# Neural-network predictions (not calculations)

ML-HSE06 hybrid DFT gives ZrTaSi₂PS (P4/nmm) an energy of formation of -1.00 eV/atom.
ML-r2SCAN meta-GGA gives Pd₄SeSb₁₂ (Im3̄) an energy of formation of -0.21 eV/atom.